Surrogate-model predictions

When substitutional K on the Hf sublattice next to a N interstitial in monoclinic HfO2 is calculated with ML-estimated HSE06, the binding energy for E_F pinned at mid-gap is 1.22 eV.
We ran surrogate HSE06 on Mg in place of one Al atom next to Ni in place of one Al atom in wurtzite AlN and found that its binding energy for Mg_Al(0) + Ni_Al(+1) → Mg_Al–Ni_Al(+1) is 0.25 eV.